TbRh₄Au (F4̄3m); ML-DFT (r2SCAN); √⟨v_F²⟩ 3.66 ×10⁵ m/s
CaAg₃Sc₂ (P6/mmm); ML-DFT (r2SCAN); √⟨v_F²⟩ 3.91 ×10⁵ m/s